Learned estimates of DFT results for known or invented materials (not first-principles results):

When LaSc2Ag in P4/mmm is calculated with ML-r²SCAN, the unscreened plasma energy of free electrons is 3.65 eV.

We ran ML-r²SCAN on monoclinic SnHgLu4 in C2/c and found that its cohesive energy with spin-orbit coupling is 3.83 eV/atom.

When Ca3Fe7Al2 in R-3m is calculated with ML-r²SCAN (remark: probably metallic, and in good metals electrons carry most of the heat), the minimum lattice thermal conductivity is 1.02 W/(m K).

We ran ML-r²SCAN on tetragonal TlMnTi9Li6SO19 in P4/nmm and found that its resistivity times mean free path along best axis is 34.8 ×10⁻¹⁶ Ω m².

When monoclinic RuMoTi4Am2O12 in Cc is calculated with ML-r²SCAN+U, the transverse sound speed is 3.12 km/s.

When monoclinic SnNiTm2S6 in C2/m is calculated with ML-r²SCAN+rVV10 (remark: 4f levels left out), the estimated least direct gap is 1.01 eV.

We ran ML-r²SCAN on SrRuTaGa in F-43m (at 300 K) and found that its isochoric heat capacity is 1.96 MJ/(m³ K).

When orthorhombic TiTa3P in Cmcm is calculated with ML-r²SCAN, the reflectance (633 nm) is 56.7 %.